These calculated values have been blurred a little, so none is exact

ZrO2 (P21/c), Ge migration by the interstitial mechanism, monoclinic, charge +4 / approximate HSE06 / activation energy for migration (within the (1 0 0) plane) 2.79 eV
wurtzite GaN, Ni(i)^0 / approximate r2SCAN / activation energy for migration (within the (0 0 1) plane) 1.43 eV
ZnSe (F-43m), +2 state of interstitial Ti atoms, zinc-blende, unpaired electrons: 2 / approximate r2SCAN (remark: The search reached its limit of time before it had tried every likely hop, so a lower path is likelier than usual) / activation energy for migration (in all three dimensions) 1.25 eV
LaAlO3, +2 state of S on the O site paired with a O vacancy, rhombohedral / approximate r2SCAN / long-range migration barrier (in all three dimensions) 1.17 eV